Read every value below as a machine-learned estimate of what the stated method would give, not as a calculation or measurement. Some random noise has been added.

In surrogate r2SCAN, the minimum segregation energy (interface minus semiconductor interior, at the most favourable site) associated with Al at a site normally held by Si at the interface that Si (110) forms with V3Si (remark: an idealized interface) is -1.2 eV.
The surrogate r²SCAN+rVV10 functional places the work of separation (relaxed separated slabs minus the joined interface, per unit area, with the impurity on its preferred side) for the interface between Fe (110) and Sc2O3 (110) (bixbyite structure) containing 7.3e14 C atoms per square centimetre (remark: this method failed a lab check: a work of adhesion's change between two substrates) at 1.1 J/m2.
Based on surrogate r2SCAN, the segregation energy (energy change on moving the dopant from inside the semiconductor to its most stable interface site) for substitutional Ga on the Ge site at the interface between PtGe2 (CaCl2 type) and Ge (111) (remark: an idealized interface) is estimated at -0.37 eV.
Density functional theory with surrogate HSE06 puts the binding energy (positive if they attract) (between neutral defects) for Si on O's site next to interstitial Ru in Cu2O (Pn-3m) at 2.1 eV.
When a manganese substitutional on zinc complexed with a strontium substitutional on zinc (Mn_{Zn}–Sr_{Zn}) in zinc monoselenide is treated with surrogate HSE06, the pairing energy for neutral pair from neutral constituents (energy released on pairing) is 1.2 eV.
Property: full dissociation energy (cost of separating the cluster into a vacancy and individual dopants, all neutral); system: the vacancy-centred Mg3GaV cluster in diamond-cubic germanium; surrogate HSE06 value: about 4.1 eV.
